Surrogate-model predictions

{"formula": "Si2N2O", "sg": "Cmc21", "case": "Se migration by the interstitial mechanism, orthorhombic, charge +2", "xc": "estimated r2SCAN", "migration barrier [eV]": 0.78}
{"formula": "monoclinic ZrO₂", "sg": "No. 14", "case": "carbon hopping between interstitial positions, 2+ charge state", "xc": "ML-HSE06", "migration barrier [eV]": 1.6}
{"formula": "rutile SnO₂", "sg": "No. 136", "case": "tellurium hopping between interstitial positions, 6+ charge state", "xc": "ML-estimated HSE06", "migration barrier [eV]": 1.96}
{"formula": "zircon-type ZrSiO₄", "sg": "No. 141", "case": "chlorine hopping between interstitial positions, 3+ charge state", "xc": "ML-r2SCAN", "migration barrier [eV]": 1.34}
{"formula": "garnet Al₅Y₃O₁₂", "sg": "No. 230", "case": "diffusion of oxygen-site chlorine via oxygen vacancies, 1+ charge state", "xc": "ML-estimated HSE06", "migration barrier [eV]": 3.71}
{"formula": "Ge", "case": "copper hopping between interstitial positions, 2+ charge state", "xc": "estimated r2SCAN", "migration barrier [eV]": 0.17}
{"formula": "GaP", "case": "nickel hopping between interstitial positions, 1+ charge state", "xc": "ML-predicted HSE06", "migration barrier [eV]": 0.5}
{"formula": "GaSb", "case": "diffusion of gallium-site rhenium via gallium vacancies, neutral charge state", "xc": "ML-predicted r2SCAN", "migration barrier [eV]": 1.64}